# Properties predicted by machine learning for known or invented materials

[ML-r2SCAN with hybrid band edges] GaN/a-Ga0.8In0.2O1.29N0.14 interface (remark: a learned potential made the glass; this method failed a lab check): conduction-band offset ΔEc (insulator relative to the semiconductor) = -0.52 eV
[ML-r2SCAN+rVV10] (0001) GaInS3 surface [P321, No. 150]: ionization energy = 6.63 eV